Estimates for ideal, clean interfaces

formula; theory; remark; work of separation [J/m²]
TaSi2(10-11) (P6_422)/HfZrO4(110) (P-1) [baddeleyite (110)] stack; ML-r2SCAN+rVV10; this method failed a lab check: work of separation; 1.48
ErMg(110) (Pm-3m)/TaIr3(100) (Pm-3m) stack; ML-r2SCAN+rVV10; -; 4.48
R-3m RbSmO2(0001) on P-3m1 MgO2H2(0001); ML-r2SCAN+rVV10; -; 0.17
Zr-terminated Zr2SnC(0001) covered by Ta(110); ML-r2SCAN+rVV10; this method has passed no lab check, and failed one on pairs that react; 4.09